Output of a DFT surrogate for materials that may not exist:

We ran ML-r²SCAN on Co₃In₂Al₂ (Immm, No. 71) and found that its G is 70 GPa.

When Sm3Gd3N2Cl12 (P63/m) is calculated with ML-r²SCAN+D4, the G is 23.6 GPa.